ML estimates for materials that may not exist (not simulated directly):

ML-r2SCAN+rVV10 run on (NH4)2HVO3·H2O in No. 14 finished: hole effective mass mh* = 15.3 m₀
an ML model of a learned potential run on amorphous Se-S (25 at.% S, balance Se) finished: density = 3.57 g/cc
ML-r2SCAN+rVV10 run on Ca3ZnCd2I6N2 in Pm finished: predicted Eg = 2.62 eV
ML-r2SCAN+rVV10 run on amorphous In57Si23La20 oxide (remark: a learned potential made the glass) finished: density = 5.81 g/cc
ML-r2SCAN+rVV10 with HSE06 band edges run on Au(111) on top of SrO(100), coincidence cell 2 (remark: this method failed a lab check) finished: ΦBn = 3.23 eV
ML-r²SCAN run on CaSnO3(001) in No. 12 finished: surface energy = 0.91 J m-2
ML-HSE06 run on cinnabar-type HgTe, lanthanum-for-mercury substitution (La_Hg) (remark: further charges may be stable) finished: transition level ε(+/0) measured from the VBM = 0.99 eV
ML-r²SCAN run on Li2CdPbI6 in No. 6 finished: B0 = 11.8 GPa
ML-HSE06 run on Tl2Au2UTe4 in No. 12 finished: predicted Eg = 0.89 eV
ML-r2SCAN+rVV10 run on amorphous Sn79Ga14Si7 oxide (remark: a learned potential made the glass) finished: density = 6.15 g/cc
ML-r²SCAN run on body-centered cubic Mo, Cr as a dilute alloying solute finished: solution energy relative to the elemental solute = 0.20 eV
an ML model of a learned potential run on amorphous Mg0.44Si0.29Al0.27O1.43 finished: density = 2.72 g/cc
an ML model of a learned potential run on amorphous Si0.83Sr0.17O1.83 finished: density = 2.61 g/cc
ML-r²SCAN run on Ga2Pd in No. 129 finished: formation energy per atom = -0.37 eV per atom
ML-r2SCAN+rVV10 with HSE06 band edges run on BaI2(100) deposited on hexagonal CdSe(11-20) finished: VBM of BaI2 relative to CdSe = -0.60 eV
ML-r²SCAN run on Sr3Cu2O4(01-15) in No. 166, from the bulk band edges finished: VBM depth below vacuum = 3.71 eV
ML-HSE06 + spin-orbit coupling run on junction between Ge0.90625Si0.09375 and Ga0.625Al0.375As, pseudomorphic on GaAs(001) (remark: this method failed a lab check) finished: CBM of Al0.375Ga0.625As relative to Si0.09375Ge0.90625 = 0.24 eV
ML-r2SCAN+rVV10 with HSE06 band edges run on monolayer BiOCl on RuO2(110) (remark: this method failed a lab check) finished: ΦBn = 0.52 eV
ML-HSE06 run on Ta2Al4InGa in No. 123 finished: predicted Eg = 0.00 eV
ML-r²SCAN run on bcc Ta, Se as a dilute alloying solute finished: solution energy relative to the elemental solute = 0.08 eV
ML-r2SCAN+rVV10 run on Bi(0001) on ZrSi(111) (remark: this method failed a lab check) finished: interface separation energy = 0.90 J m-2
ML-r2SCAN+rVV10 run on RuAu3P3 in No. 6 finished: formation energy per atom = -0.22 eV per atom
ML-r²SCAN run on Zr6Zn9In5Cu6Ag9 in I4mm finished: B0 = 110 GPa
ML-evGW0 run on CdZn2O3 in Cc finished: predicted Eg = 1.97 eV